compound; space group; system; functional; result
Mg₂Ga₃Cu₄₀; R3m; -; ML-r2SCAN; stiffness matrix element C33 240 GPa
CuBeP₄O₁₂; C2/c; -; ML-r²SCAN shifted to the HSE06 gap; lowest photon energy with direct absorption coefficient α_dir ≥ 1 μm⁻¹ 4.72 eV
Mn2YGa; P4/mmm; -; ML-r2SCAN; Im ε_inter at ħω = 5 eV 7.82
FeRu₄Si; R3̄m; -; ML-r2SCAN; Re(ε) at 633 nm -8.0
Ba₃Zr₂GeO₉; P3̄m1; -; ML-r2SCAN; E_CB2 − E_CB1 0.03 eV
LaPdZn₂Al; Imm2; -; ML-r2SCAN; stiffness matrix element C13 82 GPa
YCo₂B₂; I4/mmm; -; ML-r2SCAN; absorption cross section per unit volume of a small sphere in water from 400 to 700 nm 19.5 μm²/μm³
Sc7GaP8; F-43m; -; ML-r²SCAN+rVV10 and r²SCAN; square of the maximum thickness-mode electromechanical coupling factor 0.27 %
W₂CoTa₂; Immm; -; ML-PBEsol; Fermi-level density of states 0.79 per eV per atom
Ba28Ca7Al35Co7Cu; P-6m2; -; ML-r2SCAN; Poisson's ratio ν 0.250
Ag₂Nb₄O₁₁; R3̄c; -; ML-r²SCAN shifted to the HSE06 gap; lowest photon energy with direct absorption coefficient α_dir ≥ 10 μm⁻¹ 4.01 eV
LaScMn₂Fe₂Si₄; P31m; -; ML-r2SCAN; density 5.20 g cm⁻³
CePu₃Sn₂S₄; I4/mmm; -; ML-r2SCAN; N(E_F) including spin-orbit coupling 0.85 per eV per atom
Na6Sn2AsS3; C2/m; -; ML-r2SCAN; ρλ product along the least favorable axis 415 ×10⁻¹⁶ Ω m²
MnPdZnSn; F4̄3m; -; ML-r2SCAN; Im ε_inter at ħω = 1 eV 11.6
CoFeSe3; C2/m; -; ML-r²SCAN+rVV10; phonon contribution to the Helmholtz free energy (T = 600 K) -158 meV per atom
Ti₂GeO₆; Cc; -; ML-r2SCAN; conduction-band density-of-states effective mass 3.0 m₀
BaDy₂Si₂; P4/mbm; -; ML-r2SCAN; longitudinal sound velocity v_L 4.03 km s⁻¹
Sc₆Al₂NiC₃; I4mm; -; ML-r2SCAN; Im ε_inter at ħω = 1 eV 23.3
Sr₂Y₄Sn₃O₂; I4/mmm; -; ML-r2SCAN; stiffness matrix element C13 30 GPa
CaLaMg₂Au₄; P4/mmm; -; ML-r2SCAN; Im ε_inter at ħω = 5 eV 6.03
ZnHgSe2; R3; at 300 K; ML-r2SCAN; 50% quantile of the κ_L-weighted phonon frequency distribution 25.4 1/cm
Rb₃AlH₆; Fm3̄m; -; ML-r2SCAN; predicted band gap in the presence of spin-orbit coupling 3.08 eV
La₈Bi₅; C2/m; -; ML-r²SCAN+rVV10; volume 36.1 Å3/atom